Learned estimates of DFT results for possibly hypothetical materials.

| compound | theory | volumetric mass density [g/cm3] |
|---|---|---|
| amorphous Sb85Sr15 oxynitride with 16% N | an ML model of a learned potential | 4.9 |
| melt-quenched amorphous Al–Sc–Si–Sr–O (26.2 at.% Al, 6.3 at.% Sc, 5.5 at.% Si, 1.2 at.% Sr and 60.9 at.% O) | an ML model of a learned potential | 3.0 |
| melt-quenched amorphous GaSiAsTeSe (atomic ratio Ga:Si:As:Te:Se = 15:22:9:26:28) | an ML model of a learned potential | 4.2 |
| melt-quenched amorphous GaAsSeS (atomic ratio Ga:As:Se:S = 15:46:34:5) | an ML model of a learned potential | 4.5 |
| amorphous Al49Si29V22 oxide | an ML model of a learned potential | 2.8 |
| melt-quenched amorphous As₂Se₃ | an ML model of a learned potential | 4.2 |
| melt-quenched amorphous Si–Mg–Al–O (26.2 at.% Si, 5.7 at.% Mg, 3.9 at.% Al and 64.1 at.% O) | an ML model of a learned potential | 2.3 |
| melt-quenched amorphous GeAsSe₂ | an ML model of a learned potential | 4.3 |
| amorphous Ta56Ti35La9 oxide | an ML model of a learned potential | 5.9 |
| melt-quenched amorphous AsTeSe (atomic ratio As:Te:Se = 17:24:59) | an ML model of a learned potential | 4.7 |
| amorphous Sb87Ti13 oxynitride with 22% N | an ML model of a learned potential | 5.0 |
| melt-quenched amorphous GaTeSeS (atomic ratio Ga:Te:Se:S = 6:51:37:6) | an ML model of a learned potential | 5.0 |
| amorphous Sb54Al46 oxide | an ML model of a learned potential | 4.0 |
| amorphous As62Si5S28Se5 | an ML model of a learned potential | 3.6 |
| amorphous As12Ge8Ga5Se75 | an ML model of a learned potential | 4.2 |
| amorphous Si18As4Sb7Te41S30 | an ML model of a learned potential | 3.9 |
| melt-quenched amorphous Ta–Ge–La–O (15.3 at.% Ta, 10.5 at.% Ge, 6 at.% La and 68.2 at.% O) | an ML model of a learned potential | 5.9 |
| melt-quenched amorphous Al–Ta–Si–O (16.6 at.% Al, 9.3 at.% Ta, 8.6 at.% Si and 65.5 at.% O) | an ML model of a learned potential | 4.1 |
| melt-quenched amorphous Si–Al–O–N (21.6 at.% Si, 15 at.% Al, 59 at.% O and 4.4 at.% N) | an ML model of a learned potential | 2.5 |
| melt-quenched amorphous Al–Si–La–O (28 at.% Al, 8.1 at.% Si, 2.3 at.% La and 61.6 at.% O) | an ML model of a learned potential | 3.0 |
| melt-quenched amorphous GeAsTe (atomic ratio Ge:As:Te = 5:29:66) | an ML model of a learned potential | 5.4 |
| melt-quenched amorphous Si–Y–O–N (32 at.% Si, 4.4 at.% Y, 49.6 at.% O and 14 at.% N) | an ML model of a learned potential | 2.8 |
| melt-quenched amorphous Si–Al–La–O (14.8 at.% Si, 11.9 at.% Al, 10.4 at.% La and 63 at.% O) | an ML model of a learned potential | 3.7 |
| glassy Ga–As–S (23 at.% Ga, 8 at.% As and 69 at.% S) | an ML model of a learned potential | 2.8 |